Approximate values: calculated results with some random noise added.

The approximate HSE06 with spin–orbit coupling result for the valence band lineup (first layer measured from the second layer) of MgSe/In0.25Al0.75P0.5Sb0.5 grown on InP(110) is -1.90 eV.
For reference, the approximate HSE06 with spin–orbit coupling valence band lineup (first layer measured from the second layer) for AlAs/In0.375Al0.625P grown on AlAs(110) is about 0.41 eV.
With the approximate dielectric-dependent hybrid with spin–orbit coupling functional, the valence band lineup (first layer measured from the second layer) for β-Al0.25Ga1.75O3/β-Al1.25In0.25Ga0.5O3 grown on β-Ga2O3(001) (remark: this method failed a lab check: barrier for holes) works out to about 0.34 eV.
The valence band lineup (first layer measured from the second layer) for In0.625Ga0.375As0.6875Sb0.3125/AlSb grown on InAs(001), according to approximate HSE06 with spin–orbit coupling, is about 0.12 eV.
The entry for GaSb/In0.6875Al0.3125As grown on InAs(001) records the approximate HSE06 with spin–orbit coupling valence band lineup (first layer measured from the second layer) as 0.83 eV.
In the case of InAs/Al0.625Ga0.375As0.125Sb0.875 grown on InAs(001), the valence band lineup (first layer measured from the second layer) from approximate HSE06 with spin–orbit coupling is about -0.2 eV.
The approximate dielectric-dependent hybrid with spin–orbit coupling value of the valence band lineup (first layer measured from the second layer) for KNbO3/AgTaO3 on AgTaO3(001) is about -0.2 eV.
The approximate HSE06 with spin–orbit coupling value of the valence band lineup (first layer measured from the second layer) for Al0.6875Ga0.3125Sb/InAs on GaSb(001) is 0.41 eV.
Our approximate HSE06 with spin–orbit coupling estimate of the valence band lineup (first layer measured from the second layer) for Al0.1875Ga0.8125As/GaAs grown on GaAs(110) is about -0.1 eV.
Using approximate HSE06 with spin–orbit coupling, we find that the valence band lineup (first layer measured from the second layer) for GaSb/In0.0625Al0.9375P0.1875Sb0.8125 grown on GaSb(110) is about 0.6 eV.
Modelling PbHfO3/LaYO3 grown on LaIn0.75Y0.25O3(001) with approximate dielectric-dependent hybrid with spin–orbit coupling, one finds that the valence band lineup (first layer measured from the second layer) is about 0.7 eV.
Turning to In0.25Ga0.75N/In0.1875Al0.3125Ga0.5N grown on In0.25Ga0.75N(0001) (remark: this method failed a lab check: barrier for holes), the approximate HSE06 with spin–orbit coupling valence band lineup (first layer measured from the second layer) amounts to about 0.2 eV.
